Estimated by a model fitted to DFT

Calculations on a film of W2C(010) [Pbcn] on MnIr(101) [P4/mmm] with ML-predicted r2SCAN+rVV10 yield an interfacial work of separation of 4.5 J/m2.